Ba in Ta at 450 K
functional: ML-r2SCAN
Gibbs free energy of grain boundary segregation: -1.71 eV